{"formula": "GaSb₀.₂₅As₀.₇₅/In₀.₃₁₂₅Al₀.₆₈₇₅As₀.₅P₀.₅ heterojunction, coherently strained to (001)-oriented InP", "xc": "ML-HSE06 + SOC", "estimated band gap Eg of GaAs₀.₇₅Sb₀.₂₅ [eV]": 0.59}